Machine-learning estimates, not calculations

- monoclinic HfO2, In_Hf-Na_Hf pair: ML-predicted HSE06 (remark: shallow levels aren't counted) transition level above valence band (-1/-2) 1.22 eV
- monoclinic ZrO2, extra, interstitial F atom beside an extra, interstitial Co atom: ML-predicted HSE06 (remark: shallow levels aren't counted) +2/+1 ionization level above the VBM 1.35 eV
- α-Al2O3, complex of selenium at an oxygen site and a chromium atom at an interstitial site: ML-estimated HSE06 complex binding energy with E_F at the valence band's top -1.87 eV
- 4H-SiC, nearest-neighbor pair of a Li interstitial and a F atom occupying a Si site: ML-predicted HSE06 binding energy for F_Si(-1) + Li_i(+1) → F_Si–Li_i(0) 2.45 eV